# Learned estimates of DFT results for known or invented materials (not calculations)

ML-HSE06, on the structure from r²SCAN run on GdSbO₄ [P2₁/c, No. 14] finished: optical permittivity ε_opt = 3.85
ML-r²SCAN+rVV10 run on Cd₂Ce₂RbCsSe₆ [P1̄, No. 2] finished: heat of formation = -1.56 eV/atom
ML-r²SCAN+rVV10 run on AsBi [P3̄m1, No. 164] finished: heat of formation = 0.00 eV/atom
ML-DFT (r2SCAN) run on Ni5SnO4(BO3)2 [C2/m] finished: hole effective mass = 3.8 m_e
ML-r²SCAN+rVV10 with HSE06 band edges run on Ir(100)/1L BiOCl (remark: this method failed a lab check) finished: Φ_Bn = -0.01 eV
ML-HSE06+SOC run on Si/Si0.09375Ge0.90625 on GaAs0.9375Sb0.0625(001) (remark: this method failed a lab check) finished: CBO (Si₀.₀₉₃₇₅Ge₀.₉₀₆₂₅ − Si) = 0.72 eV
ML-hybrid DFT (HSE06) run on uranium tin sulfide (USnS) [P4/nmm, No. 129] finished: estimated band-gap energy = 0.00 eV
ML-r²SCAN+rVV10 run on SmIrSe3 [Pnma], at 300 K finished: phonon thermal conductivity of the isotopically pure crystal = 4.1 W/m-K